# Values estimated by a neural network

[an ML model of the study of a defect (r2SCAN+rVV10, against HSE06's band edges)] WMoTeSe3 (P-6m2), W-on-Se antisite defect (remark: further charges may be stable): defect formation energy for a midgap Fermi level, minimized over the allowed atomic chemical potentials = 5.05 eV